All results below come from a machine-learned surrogate that estimates what the named method would give; none is a calculation or measurement. Some random noise has been added.

When a vacant site bordered by two Be and one Sb in substitutional positions in diamond-cubic germanium (remark: all defects neutral) is treated with surrogate HSE06, the total binding energy is about 2.9 eV.
Within surrogate HSE06, the binding energy of the complex for neutral defects (positive = bound) for substitutional zirconium paired with a molybdenum interstitial in diamond-cubic germanium (Fd-3m, cubic) comes to about 1.91 eV.
Q: What is the surrogate r²SCAN work of adhesion (energy per area to part the interface into relaxed surfaces, leaving the impurity where the energy is lower) for the interface between Pt$_3$Sn (111) and S-terminated Ti$_2$SC (0001) (211 MAX type) containing 4.3 N atoms per square nanometre (remark: not checked against measurements)? A: 0.4 J/m^2.
According to surrogate r²SCAN, the relaxed separation work for an interface holding S impurities at 1.1e15 cm⁻² between Bi (0001) and GaN (10$\bar{1}$0) (wurtzite type) (remark: not checked against measurements) equals 0.4 J/m^2.
Entry for the boron-iron pair (B<sub>Ge</sub>–Fe<sub>i</sub>) in zinc blende Si<sub>0.5</sub>Ge<sub>0.5</sub> (atomically ordered alloy): surrogate HSE06 complex binding energy (positive if bound) for neutral pair from neutral constituents = about 1.3 eV.
The entry for TiN (001) deposited over 4.6e14 Ti atoms per square centimetre on V$_2$C (110) (ζ-Fe2N type) (remark: not checked against measurements) records the surrogate r²SCAN work of separation as 2.3 J/m^2.
Note that the surrogate HSE06 association energy for neutral defects (positive if bound) for a B_Ge-Pt_Ge pair in germanium is -0.39 eV.
Within the surrogate HSE06 approximation, the binding energy (positive if they attract) (between neutral defects) for a Cl–C defect pair (Cl(i)–C(Si)) in diamond cubic Si takes the value about 0.4 eV.
With the surrogate HSE06 functional, the total complex binding energy (summed formation energies of the neutral constituents minus that of the neutral cluster) for a vacancy whose nearest neighbours include one S and one Bi in diamond-cubic Ge (Fd-3m) works out to 4.02 eV.
Next is the Li interstitial at the junction of amorphous Ga$_2$O$_3$ and Ge (001) (remark: an idealized interface; a learned potential made the glass), where surrogate r²SCAN puts the segregation energy per atom (most stable interface position minus a position inside the semiconductor) at -3.11 eV.
System: a substitutional As impurity adjacent to Zn at an interstitial site in diamond-cubic Ge; functional: surrogate HSE06; association energy (neutral defects, isolated defects minus complex): about 0.7 eV.
The surrogate HSE06 number for the binding energy of the complex for neutral pair from neutral constituents (positive if bound) of a defect pair of Mn on the Ge site and Nb on the Ge site in zinc-blende SiGe (F-43m, chemically ordered alloy) is 1.0 eV.
For substitutional Zn at the interface of PdIn on SiGe (001) (remark: an idealized interface), the surrogate r²SCAN bulk-to-interface transfer energy (dopant energy at the best interface site minus that in the semiconductor) is -0.86 eV.
For reference, the surrogate r2SCAN+rVV10 impurity-modified work of separation for a film of Au (111) on Ni$_2$Si (210) (Co2Si type) with 9.7 Al atoms per square nanometre at the interface (remark: this method has passed no lab check, and failed one on pairs that react) is 3.00 J/m^2.
